Estimated by a model fitted to DFT

The Sc_{B}–K_{i} center in BN (F-43m, no. 216) was studied in surrogate HSE06 hybrid DFT, where its complex binding energy ((Sc_{B}–K_{i})[−] formed from Sc_{B}[0] + K_{i}[+] + 2 e⁻, isolated defects minus complex) equals 0.66 eV.
Within ML-predicted HSE06 hybrid DFT, the Ag_{Si}–As_{Si} center in 4H-SiC is found to have a complex binding energy (neutral defects, isolated defects minus complex) of 2.74 eV.
Within estimated HSE06 hybrid DFT, the I_{Si}–Se_{Si} center in diamond cubic Si is found to have a complex binding energy ((I_{Si}–Se_{Si})[0] formed from I_{Si}[0] + Se_{Si}[0], isolated defects minus complex) of 1.84 eV.
The Lu_{Al}–Mg_{Al} center in theta-Al2O3 (C2/m, no. 12) was studied in ML-estimated HSE06 hybrid DFT, where its complex binding energy (neutral defects, isolated defects minus complex) equals 0.36 eV.
Within ML-predicted HSE06 hybrid DFT, Sr on Ga's site next to interstitial Na in wurtzite GaN (P63mc) is found to have a complex binding energy ((Sr_{Ga}–Na_{i})[+] formed from Sr_{Ga}[0] + Na_{i}[+], isolated defects minus complex) of 0.34 eV.
The Mn_{Zr}–Va_{Hf} center in ordered Hf0.5Zr0.5O2 (Pc, no. 7) (ordered alloy) was studied in surrogate HSE06 hybrid DFT, where its complex binding energy ((Mn_{Zr}–Va_{Hf})[−] formed from Mn_{Zr}[0] + Va_{Hf}[−], isolated defects minus complex) equals 0.74 eV.
Within estimated HSE06 hybrid DFT, the Mg_{In}–Ti_{In} center in InGaZnO4 (P2/m, no. 10) (ordered alloy) is found to have a complex binding energy ((Mg_{In}–Ti_{In})[+] formed from Mg_{In}[0] + Ti_{In}[+], isolated defects minus complex) of 0.1 eV.